Predictions of a model fitted to DFT for known or invented materials.

According to ML-r2SCAN, tetragonal ZnNi(CaN)₄ (space group #132) (remark: without LO-TO splitting) has a highest zone-center phonon of 747 cm-1.
According to ML-r2SCAN+rVV10, monoclinic BaSrCa₄O₆ (space group #4) (remark: without LO-TO splitting) has a highest zone-center phonon of 509 cm-1.